| compound | space group | system | method | E_form [eV] |
|---|---|---|---|---|
| Tm6YP3S6 | No. 162 | neutral sulfur vacancy (V_S), μ_S at the S-rich limit | ML-r2SCAN | 4.62 |